Surrogate-model predictions

{"formula": "orthorhombic RuB2(001) deposited on tetragonal CuAl2(110)", "xc": "ML-predicted r²SCAN+rVV10", "interface separation energy [J/m²]": 3.8}
{"formula": "cubic TbHg(110) deposited on hexagonal WC(11-20)", "xc": "ML-predicted r²SCAN+rVV10", "interface separation energy [J/m²]": 3.4}
{"formula": "MAX-phase Ti2AlN(0001) deposited on β-TeO3(01-12)", "xc": "ML-predicted r²SCAN+rVV10", "remark": "this method failed a lab check: work of separation", "interface separation energy [J/m²]": 10.7}
{"formula": "hexagonal Nb3Se4(10-10) deposited on cubic InP(110)", "xc": "ML-predicted r²SCAN+rVV10", "remark": "this method failed a lab check: work of separation", "interface separation energy [J/m²]": 1}
{"formula": "Pm-3m VTc(110) on P63/mmc Cd(10-10)", "xc": "ML-predicted r²SCAN+rVV10", "interface separation energy [J/m²]": 2.8}
{"formula": "cubic LaSb(100) deposited on half-Heusler YNiSb(110)", "xc": "ML-predicted r²SCAN+rVV10", "remark": "this method failed a lab check: work of separation", "interface separation energy [J/m²]": 1.3}
{"formula": "tetragonal Ga2Te5(100) deposited on fluorite ThO2(111)", "xc": "ML-predicted r²SCAN+rVV10", "interface separation energy [J/m²]": 0.4}
{"formula": "Os(0001)/LiGaO2(100) stack", "xc": "ML-predicted r²SCAN+rVV10", "remark": "this method failed a lab check: a work of adhesion's change between two substrates", "work of interfacial separation per unit area [J/m²]": 2}
{"formula": "tetragonal Pd4S(100) deposited on cubic CuCl(110)", "xc": "ML-predicted r²SCAN+rVV10", "remark": "this method failed a lab check: work of separation", "interface separation energy [J/m²]": 1.3}
{"formula": "P-3m1 Sm2O2Se(01-11) on C2/m As2Te3(001)", "xc": "ML-predicted r²SCAN+rVV10", "interface separation energy [J/m²]": 0.4}
{"formula": "cubic La2Hf2O7(110) deposited on antifluorite Mg2Si(110)", "xc": "ML-predicted r²SCAN+rVV10", "interface separation energy [J/m²]": 0.8}
{"formula": "rhombohedral RbDyS2(10-11) deposited on trigonal CaZn2As2(10-11)", "xc": "ML-predicted r²SCAN+rVV10", "interface separation energy [J/m²]": 0.6}
{"formula": "Pm-3m LaCd(110) on Pm-3m SrHg(100)", "xc": "ML-predicted r²SCAN+rVV10", "interface separation energy [J/m²]": 1.5}
{"formula": "tetragonal Ta4N5(001) deposited on tetragonal Ag2BaGeS4(001)", "xc": "ML-predicted r²SCAN+rVV10", "remark": "this method failed a lab check: work of separation", "interface separation energy [J/m²]": 1.2}
{"formula": "tetragonal MgH2(100) deposited on rhombohedral KTbS2(10-14)", "xc": "ML-predicted r²SCAN+rVV10", "interface separation energy [J/m²]": 0.5}
{"formula": "delafossite PtCoO2(0001) deposited on cubic BAs(100)", "xc": "ML-predicted r²SCAN+rVV10", "remark": "this method failed a lab check: work of separation", "interface separation energy [J/m²]": 4.7}
{"formula": "tetragonal Mo5Ge3(101) deposited on cubic ScAl3(111)", "xc": "ML-predicted r²SCAN+rVV10", "interface separation energy [J/m²]": 3.1}
{"formula": "cubic SrTiO3(110) deposited on orthorhombic Sc2Se3(001)", "xc": "ML-predicted r²SCAN+rVV10", "interface separation energy [J/m²]": 1.3}
{"formula": "monoclinic V2O5(001) deposited on trigonal Ac2O3(0001)", "xc": "ML-predicted r²SCAN+rVV10", "interface separation energy [J/m²]": 1.8}
{"formula": "Fm-3m Rb2O(110) on Pa-3 MgSe2(110)", "xc": "ML-predicted r²SCAN+rVV10", "interface separation energy [J/m²]": 1.5}
{"formula": "CuZn(110)/TiSi-terminated Ti5Si3(10−11) stack", "xc": "ML-predicted r²SCAN+rVV10", "remark": "this method has passed no lab check, and failed one on pairs that react", "work of interfacial separation per unit area [J/m²]": 2.9}
{"formula": "hexagonal Mn5Ge3(10-10) deposited on CrB-type NiB(010)", "xc": "ML-predicted r²SCAN+rVV10", "interface separation energy [J/m²]": 2.4}
{"formula": "Fm-3m DyH2(111) on P63/mmc K3Sb(10-10)", "xc": "ML-predicted r²SCAN+rVV10", "remark": "this method failed a lab check: work of separation", "interface separation energy [J/m²]": 0.4}
{"formula": "Al(111)/Mo2C(110) stack", "xc": "ML-predicted r²SCAN+rVV10", "remark": "this method has passed no lab check, and failed one on pairs that react", "work of interfacial separation per unit area [J/m²]": 3.8}